Estimates, from a fitted model

Columns: ML-estimated atomic volume [Å³]; ML-estimated thermal conductivity λ [W/(m K)]
Ca2Al2GeH2O8, 11.3 2.4
SiCd₃WBr₂O₇, 16.3 1.2
Pr₃NbO₇, 14.5 0.9
HS2NBr2O4, 17.5 1.3
monoclinic ZnH₈O₄Cl₂ [#12], 10.9 1.5
K2Sb4Cu3Se12F4 [P21/c], 25 0.73
Cu₂Mo₉S₁₁, 17.4 2.5
monoclinic K₂AlP₂ [#14], 27 1.8
Na₂MnSnTe₄, 31 0.75
Ca₃Nd₂B₄O₁₂, 12.0 2.3
Sn5H8Br4, 21 1.6
VCrWO7 [P-1], 13.8 3.0
Sr₃HoMo₂S₉, 23 0.9
Cd12Ge17(Sm4O29)2, 13.3 2.5
hexagonal In₀.₉Ga₀.₁As [#186], 27 6.5
SrFBiO2 [P4/nmm], 16.8 1.5